# ML estimates (not calculations)

[ML-r2SCAN] tetragonal ZnCuIr₂ [P4/mmm, no. 123]: bare plasma frequency ωpl = 6.69 eV
[ML-r2SCAN+rVV10] single-layer SnSe/PdBi₂ interface: rigid work of separation = 0.46 J m-2
[ML-r2SCAN] TlTa2O4 [I41/a], (112) surface: surface energy σ = 0.81 J m-2
[ML-r2SCAN+rVV10] orthorhombic LaBSb₂(041) surface [C222₁, no. 20]: surface energy σ = 0.77 J m-2